crystal & symmetry & method & result \\
\hline
non-crystalline Al2O3-La2O3-SiO2-Ta2O5 (molar ratio 36.5:25.2:26.1:12.2) & - & an ML model of a learned potential & density 4.84 g/cm³ \\
C22H18Cl2P2Pd & P-1 & ML-r2SCAN+rVV10 & mean electron mass 7.6 m_e \\